formula	theory	interfacial separation [Å]
Fe(110)/N-terminated Ta₂N(1̄21̄1) interface	ML-r2SCAN+rVV10	1.3
K(110)/V-terminated VB₂(0001) interface	ML-r2SCAN+rVV10	3.1